Estimates, from a fitted model

For each compound: ML-estimated Debye temperature [K]; ML-estimated thermal conductivity κ [W m⁻¹ K⁻¹]
KMg2Sn2 239, 17.8
SrFe2Se2S 228, 1.50
Nb20.4Ir5.7Mg0.39Ge3.51 355, 10.7
KBi1.9As0.1 124, 14.1
CePt3 225, 5.1
SrZn(CO2)2 342, 2.10
C4SeN2Br2O4 175, 1.94
LaRhAs3 299, 3.70
Fe2MnSb0.06Sn0.94 324, 6.0
FeSbPO 316, 7.2
Sr2Mn3P0.02As1.98O2 267, 2.76
Yb0.75Eu0.25 116, 1.42
Ba2MgIO6 435, 3.72
Mn2SnC 350, 12.5
InSn2W5 281, 11.3
SmMgCu4 293, 28.8
Mn2.66Rh5Yb1.8Eu0.2 253, 16.0
K2CrMo2H12O14 324, 1.46
H2Se 166, 4.19
SrGa0.47Al0.53Ge 281, 11.9
TiGeIr2 265, 6.3
Fe2SiW2 408, 7.0
TmAu2Pt2C 201, 11.3
V0.29Nb0.71 (#229) 288, 27.4